compound, space group, system, method, remark, result
FeCo4Rh3, P-6m2, -, ML-r2SCAN meta-GGA, without LO-TO splitting, top optical phonon 267 cm⁻¹
TcFe2Ga5, "R3c, no. 161", -, ML-r2SCAN meta-GGA, -, energy of formation -0.10 eV per atom
Ba12SrO6(O2)7, "I4mm, no. 107", -, ML-DD-r2SCANH with spin-orbit coupling, -, predicted band gap 4.53 eV
AgZn2RuO4, "I-42m, no. 121", -, ML-r2SCAN meta-GGA, -, hole mass 3.6 m_e
AgDy3O4, "Pm-3m, no. 221", -, ML-r2SCAN+rVV10, 4f levels left out, predicted band gap 0.00 eV
"Ni2B/Si(111) metal-semiconductor junction, with interfacial Pd", -, -, ML-r2SCAN meta-GGA, -, interface energy 0.14 J/m²
K2Ti8O21, "C2/m, no. 12", -, ML-r2SCAN meta-GGA, -, mean electron mass 4.8 electron masses
cubic Ge(110) deposited on tetragonal Cu2ZnGeS4(001), -, -, ML-r2SCAN+rVV10 with HSE06 band edges, -, valence offset (film less substrate) 0.70 eV
Co3Cr24Ge5 (100) surface, "Pm-3m, no. 221", -, ML-r2SCAN meta-GGA, -, surface energy 1.99 J/m²
BaHPO3·H2O, P21/c, -, ML-r2SCAN+rVV10, -, bulk modulus 43.2 GPa
Ga (elemental gallium), "P63/mmc, no. 194", Sc in dilute solid solution, ML-r2SCAN meta-GGA, -, heat of solution from its element -1.33 eV
Al0.25Ga0.75As0.5P0.5/Ge on GaAs(001), -, -, ML-HSE06 with spin–orbit coupling, this method failed a lab check, electron barrier from the first layer into the second -0.17 eV